## Al2O3/AlRh interface, interfacial oxygen 4.5 nm⁻²
ML-r²SCAN results
remark: a learned potential made the glass; this method failed a lab check
EWF: 4.85 eV

## CoSrBN in P4/nmm, no. 129
ML-r²SCAN results
bulk modulus K: 113 GPa

## Zr3Ga2 on AlAs(001)
ML-r²SCAN with HSE06 band edges results
remark: this method failed a lab check
n-type Schottky barrier height: 0.68 eV

## β-Ga2O3–β-Ga1.75Al0.25O3 heterointerface, (−201) orientation, at the in-plane lattice constant of β-AlIn0.25Ga0.75O3
an ML model of a dielectric-dependent hybrid+SOC results
remark: this method failed a lab check
hole barrier from β-Ga2O3 into β-Al0.25Ga1.75O3: 0.01 eV

## As2S3 in C2/m, no. 12, As/S site exchange, charge: 0
ML-r²SCAN+rVV10 results
formation energy of a pair of neighbouring anti-site defects: 1.76 eV

## HfSiO4/crystalline Ta3AlN4 interface
ML-r²SCAN results
remark: a learned potential made the glass
work of separation with slabs frozen at the interface geometry: 1.42 J/m2

## film of PtSn on 4H-SiC(000-1)
ML-r²SCAN with HSE06 band edges results
remark: this method failed a lab check
n-type Schottky barrier height: 1.18 eV

## Ga17.3Sn12.9Zn9O60.8 glass
ML-r²SCAN+rVV10 results
remark: a learned potential made the glass
elastic modulus: 119 GPa

## β-Ga1.25Al0.75O3–β-Ga1.75In0.25O3 heterointerface, (−201) orientation, at the in-plane lattice constant of β-Al0.5Ga1.5O3
an ML model of a dielectric-dependent hybrid+SOC results
remark: this method failed a lab check
hole barrier from β-Al0.75Ga1.25O3 into β-In0.25Ga1.75O3: -0.29 eV

## C3H12ReP in P2_1/m, no. 11
ML-r²SCAN+rVV10 results
effective mass of a hole (m*h): 11.4 m0

## RuPd5 in Cmmm
ML-HSE06 results
estimated band gap Eg: 0.00 eV

## SnNiLa2S6 in P-1, no. 2
ML-r²SCAN+rVV10 results
me*: 1.48 m0

## amorphous Sb21Ge19Se60
ML-r²SCAN+D3 results
remark: a learned potential made the glass
estimated Eg (without band tails): 1.61 eV

## Ba2OTe in P4/nmm, no. 129, F-for-O substitution
ML-HSE06 results
remark: further charges may be stable
donor level (0/+1) above Ev: 2.62 eV

## WPd5FeAl5Mg in Cmm2, no. 35
ML-r²SCAN results
plasma frequency ωp: 3.40 eV

## LiTaN2 in I-42d
ML-r²SCAN+rVV10 results
remark: without LO-TO splitting
highest phonon wavenumber at q = 0 (without LO–TO splitting): 898 cm-1